TiHS in P-6m2, S migration by the vacancy mechanism, charge: -2, path: the easiest by ML-HSE06 on a learned potential's paths => E_mig 2.03 eV
Zr2Sr2C3 in No. 12, vacancy-mediated C self-diffusion, path: the easiest by ML-r2SCAN on a learned potential's paths => E_mig 2.21 eV
Ti8SrRa7O24 in No. 107, vacancy-mediated O self-diffusion, ion charge: -2, path: the easiest by ML-r2SCAN on a learned potential's paths => E_mig 0.67 eV
MgS in No. 225, vacancy-mediated Mg self-diffusion, ion charge: 2, path: the easiest by ML-r2SCAN on a learned potential's paths => E_mig 1.21 eV
Co7K5O12 in No. 1, vacancy-mediated O self-diffusion, ion charge: -2, path: the easiest by ML-r2SCAN+U on a learned potential's paths => E_mig 0.85 eV
SnNi2O4 in No. 62, Ni interstitial migration, ion charge: 2, path: the easiest by ML-HSE06 on a learned potential's paths => E_mig 0.93 eV
RhHf6Se2 in No. 12, vacancy-mediated Se self-diffusion, path: the easiest by ML-r2SCAN on a learned potential's paths => E_mig 2.07 eV
MnNbSi in No. 189, vacancy-mediated Si self-diffusion, path: the easiest by ML-r2SCAN on a learned potential's paths => E_mig 1.49 eV
cubic BN, vacancy-mediated B self-diffusion, ion charge: 3, path: the easiest by ML-r2SCAN on a learned potential's paths => E_mig 3.71 eV
Ta2ZnN4 in No. 227, vacancy-mediated Zn self-diffusion, ion charge: 3, path: the easiest by ML-HSE06 on a learned potential's paths => E_mig 1.29 eV
B2P2O7F2 in No. 143, vacancy-mediated F self-diffusion, ion charge: -1, path: the easiest by ML-r2SCAN on a learned potential's paths => E_mig 1.01 eV
scheelite WCaO4, vacancy-mediated Ca self-diffusion, ion charge: 2, path: the easiest by ML-HSE06 on a learned potential's paths => E_mig 1.84 eV
Ta6Ge8O31 in No. 1, O interstitial migration, path: the easiest by ML-r2SCAN on a learned potential's paths => E_mig 1.39 eV
Sb3O4 in No. 14, vacancy-mediated O self-diffusion, ion charge: -2, path: the easiest by ML-r2SCAN+rVV10 on a learned potential's paths => E_mig 0.69 eV
Hf7Sr2O16 in No. 148, vacancy-mediated Sr self-diffusion, ion charge: 2, path: the easiest by ML-r2SCAN on a learned potential's paths => E_mig 1.42 eV
ZnCdTe2 in R3m, Zn migration by the interstitial mechanism, charge: 2, path: the easiest by ML-r2SCAN+rVV10 on a learned potential's paths => E_mig 0.61 eV
FeScAs in No. 62, As interstitial migration, path: the easiest by ML-r2SCAN on a learned potential's paths => E_mig 1.00 eV
Zr3Ba4CO12 in No. 107, vacancy-mediated O self-diffusion, ion charge: -2, path: the easiest by ML-HSE06 on a learned potential's paths => E_mig 0.62 eV
Cs3Ga3Sb4Te2C23 in C2/m, Cs migration by the interstitial mechanism, path: the easiest by ML-r2SCAN on a learned potential's paths => E_mig 0.62 eV
YZr3O in Pm-3m, O migration by the vacancy mechanism, path: the easiest by ML-r2SCAN on a learned potential's paths => E_mig 2.43 eV
Sb5HfN5 in No. 12, vacancy-mediated N self-diffusion, path: the easiest by ML-r2SCAN on a learned potential's paths => E_mig 1.30 eV
InMnSr2S5 in No. 4, vacancy-mediated In self-diffusion, ion charge: 1, path: the easiest by ML-HSE06 on a learned potential's paths => E_mig 1.00 eV
Sn3IrO8 in No. 71, vacancy-mediated O self-diffusion, ion charge: -2, path: the easiest by ML-HSE06 on a learned potential's paths => E_mig 1.53 eV
Cu2SiSn3 in No. 9, vacancy-mediated Cu self-diffusion, ion charge: 1, path: the easiest by ML-HSE06 on a learned potential's paths => E_mig 0.93 eV
Ti2La2O7 in No. 227, vacancy-mediated O self-diffusion, ion charge: -2, path: the easiest by ML-r2SCAN on a learned potential's paths => E_mig 0.42 eV
CuPt9Rh2 in No. 123, vacancy-mediated Rh self-diffusion, path: the easiest by ML-r2SCAN on a learned potential's paths => E_mig 1.85 eV
V3InAg2Ca2O12 in No. 9, vacancy-mediated O self-diffusion, ion charge: 1, path: the easiest by ML-HSE06 on a learned potential's paths => E_mig 0.63 eV
Au2Pt2Al2PrLa in No. 8, vacancy-mediated Pr self-diffusion, path: the easiest by ML-r2SCAN on a learned potential's paths => E_mig 2.14 eV
Ti4Zr3HfSi4N16 in No. 91, vacancy-mediated N self-diffusion, path: the easiest by ML-r2SCAN on a learned potential's paths => E_mig 1.61 eV
ZnGeP2 in No. 122, vacancy-mediated Zn self-diffusion, ion charge: 2, path: the easiest by ML-r2SCAN on a learned potential's paths => E_mig 1.55 eV
SnFe3C in No. 221, C interstitial migration, path: the easiest by ML-r2SCAN on a learned potential's paths => E_mig 1.11 eV